These calculated values have been blurred a little, so none is exact

α-quartz SiO2, empty O lattice site and the H_i defect side by side by approximate HSE06 => binding energy (Fermi level at the conduction band's bottom) 0.7 eV